Y15Sn2Te7S (100) [Cmmm] / ML-r2SCAN / surface energy per unit area: 0.77 J m⁻²